Machine-learning estimates, not calculations

ML-predicted HSE06 predicts that interstitial C next to interstitial Co in rutile GeO2 [P42/mnm] has a binding energy (positive if they attract) (C_i(0) + Co_i(+1) + 2 e⁻ → C_i–Co_i(-1)) of 1.51 eV.

surrogate HSE06 gives the Cl_{i}–O_{i} complex in alpha-Al2O3 a binding energy (positive if they attract) (Fermi level at mid-gap) of 0.98 eV.

ML-predicted HSE06 gives the Y_{Hf}–Fe_{i} complex in monoclinic HfO2 [P21/c] a binding energy (positive if they attract) (Y_Hf(-1) + Fe_i(+1) → Y_Hf–Fe_i(0)) of 0.42 eV.

estimated HSE06 predicts that Se on P's site next to W on Ga's site in zinc-blende GaP [F-43m] has a binding energy (positive if they attract) (between neutral defects) of 1.18 eV.

estimated HSE06 predicts that a defect pair of S incorporated on the O sublattice and vanadium in an interstitial position in monoclinic Ga2O3 has a binding energy (positive if they attract) (S_O(0) + vanadium_i(+1) → S_O–vanadium_i(+1)) of 0.08 eV.

ML-estimated HSE06 gives the Re_{Ga}–Y_{Ga} complex in alpha-GaN a binding energy (positive if they attract) (Re_Ga(+1) + Y_Ga(0) → Re_Ga–Y_Ga(+1)) of 0.22 eV.

ML-predicted HSE06 predicts that the Cu_{W}–Mo_{W} complex in 2H-WS2 [P63/mmc] has a binding energy (positive if they attract) (Cu_W(-2) + Mo_W(0) → Cu_W–Mo_W(-2)) of -0.01 eV.

estimated HSE06 gives the Li_{Si}–O_{Si} complex in diamond cubic Si [Fd-3m] a binding energy (positive if they attract) (Fermi level at mid-gap) of 2.67 eV.

ML-estimated HSE06 predicts that the Al_{Hf}–S_{O} complex in ordered Hf0.5Zr0.5O2 [Pc] (an ordered alloy) has a binding energy (positive if they attract) (Fermi level at the host's own trapped hole's level) of 3.35 eV.

surrogate HSE06 predicts that the Na_{In}–O_{i} complex in bixbyite In2O3 has a binding energy (positive if they attract) (Na_In(0) + O_i(+2) → Na_In–O_i(+2)) of 1.9 eV.

ML-estimated HSE06 predicts that the La_{Ga}–Re_{Ga} complex in CuAu-type In0.5Ga0.5As (an ordered alloy) has a binding energy (positive if they attract) (La_Ga(0) + Re_Ga(+1) → La_Ga–Re_Ga(+1)) of 0.1 eV.

surrogate HSE06 predicts that N on C's site next to interstitial Na in 3C-SiC [F-43m] has a binding energy (positive if they attract) (between neutral defects) of -0.2 eV.

ML-HSE06 gives the Mn_{Si}–O_{N} complex in β-Si3N4 a binding energy (positive if they attract) (Mn_Si(-1) + O_N(+1) → Mn_Si–O_N(0)) of 1.57 eV.

ML-estimated HSE06 predicts that the K_{Zr}–Zn_{Zr} complex in zircon (ZrSiO4) has a binding energy (positive if they attract) (between neutral defects) of 1.5 eV.

ML-predicted HSE06 gives Br on N's site next to Mn on Al's site in wurtzite AlN [P63mc] a binding energy (positive if they attract) (Br_N(+2) + Mn_Al(0) → Br_N–Mn_Al(+2)) of 0.63 eV.

ML-predicted HSE06 predicts that Sb on B's site next to Zn on B's site in h-BN [P63/mmc] has a binding energy (positive if they attract) (Sb_B(+1) + Zn_B(-1) → Sb_B–Zn_B(0)) of 1.19 eV.